Surrogate-model predictions

ferroelectric orthorhombic HfO2, C on Hf's site next to F on O's site
functional: ML-estimated HSE06
remark: shallow levels aren't counted
transition level for -1/-3 relative to the VBM: 4.81 eV